{"compound": "Ba3FeN3", "space_group": "P63/m", "method": "ML-r²SCAN", "remark": "without LO-TO splitting", "top zone-centre optical mode [1/cm]": 700}
{"compound": "TaO(OH)", "space_group": "Pmn21", "method": "ML-r²SCAN+U", "remark": "without LO-TO splitting", "top zone-centre optical mode [1/cm]": 2644}
{"compound": "GdB3Au5", "space_group": "Pbcm", "method": "ML-r²SCAN", "remark": "without LO-TO splitting", "top zone-centre optical mode [1/cm]": 769}
{"compound": "Cs2NpSbHRh2S8", "space_group": "P3", "method": "ML-r²SCAN+rVV10", "remark": "without LO-TO splitting", "top zone-centre optical mode [1/cm]": 1264}
{"compound": "SrLaCuGaO5", "space_group": "P21", "method": "ML-r²SCAN", "remark": "without LO-TO splitting", "top zone-centre optical mode [1/cm]": 686}
{"compound": "BaFe(PO4)(OH)", "space_group": "P212121", "method": "ML-r²SCAN+U", "remark": "without LO-TO splitting", "top zone-centre optical mode [1/cm]": 3270}
{"compound": "Sr3Te2O7", "space_group": "Cmc21", "method": "ML-r²SCAN+U", "remark": "without LO-TO splitting", "top zone-centre optical mode [1/cm]": 709}
{"compound": "Ag4Mo5O17", "space_group": "P-1", "method": "ML-r²SCAN", "remark": "without LO-TO splitting", "top zone-centre optical mode [1/cm]": 927}
{"compound": "CaSn7Nb8O28", "space_group": "C2", "method": "ML-r²SCAN", "remark": "without LO-TO splitting", "top zone-centre optical mode [1/cm]": 875}
{"compound": "Cs2SnSb2O6", "space_group": "P-3m1", "method": "ML-r²SCAN", "remark": "without LO-TO splitting", "top zone-centre optical mode [1/cm]": 726}
{"compound": "magnesium chloride hydroxide", "space_group": "P-3m1", "method": "ML-r²SCAN+D4", "remark": "without LO-TO splitting", "top zone-centre optical mode [1/cm]": 3774}
{"compound": "SnV4Se8", "space_group": "F-43m", "method": "ML-r²SCAN+U", "remark": "without LO-TO splitting", "top zone-centre optical mode [1/cm]": 305}
{"compound": "Ra2MgTlH12IrPt", "space_group": "P312", "method": "ML-r²SCAN+rVV10", "remark": "without LO-TO splitting", "top zone-centre optical mode [1/cm]": 2308}
{"compound": "Mg4ZrTi5O16", "space_group": "P1", "method": "ML-r²SCAN", "remark": "without LO-TO splitting", "top zone-centre optical mode [1/cm]": 779}
{"compound": "Sr5Te3O14", "space_group": "Cmce", "method": "ML-r²SCAN", "remark": "without LO-TO splitting", "top zone-centre optical mode [1/cm]": 819}
{"compound": "Y3CuSnS7", "space_group": "P63", "method": "ML-r²SCAN", "remark": "without LO-TO splitting", "top zone-centre optical mode [1/cm]": 391}
{"compound": "LaTiRuO6", "space_group": "P312", "method": "ML-r²SCAN+U+rVV10", "remark": "without LO-TO splitting", "top zone-centre optical mode [1/cm]": 711}
{"compound": "distrontium diborate", "space_group": "P21/c", "method": "ML-r²SCANh", "remark": "without LO-TO splitting", "top zone-centre optical mode [1/cm]": 1454}
{"compound": "K3NaBe2F8", "space_group": "P-3m1", "method": "ML-r²SCAN", "remark": "without LO-TO splitting", "top zone-centre optical mode [1/cm]": 908}
{"compound": "BaCdSnO4", "space_group": "R-3m", "method": "ML-r²SCAN+rVV10", "remark": "without LO-TO splitting", "top zone-centre optical mode [1/cm]": 643}
{"compound": "Sn2TaNb(PO4)6", "space_group": "R3", "method": "ML-r²SCAN", "remark": "without LO-TO splitting", "top zone-centre optical mode [1/cm]": 1285}
{"compound": "BaY2HfAg2Te4S3", "space_group": "C2", "method": "ML-r²SCAN+rVV10", "remark": "without LO-TO splitting", "top zone-centre optical mode [1/cm]": 306}
{"compound": "SrHfSi3O9", "space_group": "P-6c2", "method": "ML-r²SCAN", "remark": "without LO-TO splitting", "top zone-centre optical mode [1/cm]": 1133}
{"compound": "Cu2CrGa", "space_group": "Fm-3m", "method": "ML-r²SCAN", "remark": "without LO-TO splitting", "top zone-centre optical mode [1/cm]": 226}
{"compound": "Na3Er2IrS6", "space_group": "P-1", "method": "ML-r²SCAN+rVV10", "remark": "without LO-TO splitting", "top zone-centre optical mode [1/cm]": 324}
{"compound": "FrSc3Tl2Co3Cl18", "space_group": "C2", "method": "ML-r²SCAN+rVV10", "remark": "without LO-TO splitting", "top zone-centre optical mode [1/cm]": 341}
{"compound": "Y4MgTiZnGeO12", "space_group": "Pmc21", "method": "ML-r²SCAN0", "remark": "without LO-TO splitting", "top zone-centre optical mode [1/cm]": 831}
{"compound": "BiCuZrS4", "space_group": "Imma", "method": "ML-r²SCAN+U", "remark": "without LO-TO splitting", "top zone-centre optical mode [1/cm]": 340}
{"compound": "ZnHf2O5", "space_group": "Cmcm", "method": "ML-r²SCAN", "remark": "without LO-TO splitting", "top zone-centre optical mode [1/cm]": 764}
{"compound": "zinc gallium oxide", "space_group": "C2/c", "method": "ML-r²SCAN", "remark": "without LO-TO splitting", "top zone-centre optical mode [1/cm]": 709}
{"compound": "Sr3MnCr2CO11", "space_group": "R3m", "method": "ML-r²SCAN+U", "remark": "without LO-TO splitting", "top zone-centre optical mode [1/cm]": 1288}
{"compound": "Na3AgTa2Nb2O12", "space_group": "Pn-3", "method": "ML-HSE06", "remark": "without LO-TO splitting", "top zone-centre optical mode [1/cm]": 946}